Surrogate-model predictions

ML-HSE06 run on monoclinic HfO2 (P21/c), one W atom in place of a host Hf atom with Nb occupying one Hf site as its nearest neighbour finished: binding energy of the complex formed via Nb_Hf(+1) + W_Hf(+1) → Nb_Hf–W_Hf(+2) = -0.11 eV
estimated HSE06 run on 4H-SiC, S replacing a C atom paired with S substituting for C (remark: shallow levels aren't counted) finished: transition level above valence band (+1/0) = 2.82 eV
ML-estimated HSE06 run on wurtzite GaN, complex of Si substituting for N and a Ga vacancy (remark: shallow levels aren't counted) finished: CBM-referenced depth of ε(+1/0) = 1.54 eV